Q: What does ML-r²SCAN give for Pd4Sr2TeP3 in P-4m2?
A: The bulk modulus B0 is 97 GPa.

Task: estimate the ML-r²SCAN result for SiGeBr4Cl2 in C2/m.
Answer: bulk modulus B0 8.0 GPa

Q: What does ML-r²SCAN+rVV10 give for Mg5Sr2TeS10O8 in P21/c?
A: The bulk modulus B0 is 57 GPa.

Task: estimate the ML-GGA-PBEsol result for Sn3LaSr in Fmmm.
Answer: bulk modulus B0 46.1 GPa

Task: estimate the ML-r²SCAN result for TaIrZnO6 in P42nm.
Answer: bulk modulus B0 215 GPa

Q: What does ML-r²SCAN give for GaSn3 in Cmcm?
A: The bulk modulus B0 is 50.4 GPa.

Q: What does ML-GGA-PBEsol give for Pt8Sn4Ga3In in P-6m2?
A: The bulk modulus B0 is 151 GPa.

Task: estimate the ML-r²SCAN result for V5Mo in P4/m.
Answer: bulk modulus B0 182 GPa

Q: What does ML-GGA-PBEsol give for Be2TaC2 in P-3m1?
A: The bulk modulus B0 is 266 GPa.

Q: What does ML-GGA-PBEsol give for TaWSn2 in C2/m?
A: The bulk modulus B0 is 126 GPa.

Q: What does ML-r²SCAN give for In3Hf6As3C10 in P63/mmc?
A: The bulk modulus B0 is 116 GPa.

Task: estimate the ML-r²SCAN+rVV10 result for CaMg5N4 in Pmmn.
Answer: bulk modulus B0 106 GPa

Q: What does ML-r²SCAN+rVV10 give for Cd2TeS in C2?
A: The bulk modulus B0 is 50.4 GPa.

Q: What does ML-r²SCAN give for Mn2Al3FeW3 in Ama2?
A: The bulk modulus B0 is 178 GPa.

Task: estimate the ML-r²SCAN result for LiAsSeO6 in R3.
Answer: bulk modulus B0 138 GPa

Q: What does ML-r²SCAN give for Bi2VTi8 in C2/m?
A: The bulk modulus B0 is 99 GPa.

Q: What does ML-r²SCAN give for YHf2NCu2Al3 in Amm2?
A: The bulk modulus B0 is 134 GPa.

Task: estimate the ML-r²SCAN result for Ni17Co14Ga2La3 in P3m1.
Answer: bulk modulus B0 153 GPa

Q: What does ML-r²SCAN give for Al2V2Sc in P4/nmm?
A: The bulk modulus B0 is 95 GPa.

Task: estimate the ML-r²SCAN result for Pt2CsSi2 in Imma.
Answer: bulk modulus B0 50.5 GPa

Task: estimate the ML-r²SCAN result for Ta2Ba4O9 in P321.
Answer: bulk modulus B0 85 GPa

Task: estimate the ML-GGA-PBEsol result for Sc6CrGa2SiAu4 in P-62m.
Answer: bulk modulus B0 106 GPa

Q: What does ML-GGA-PBEsol give for Sn18CuCa36P17 in P-3m1?
A: The bulk modulus B0 is 45.4 GPa.

Task: estimate the ML-r²SCAN result for Ca2BPb2S3 in Cmmm.
Answer: bulk modulus B0 48.3 GPa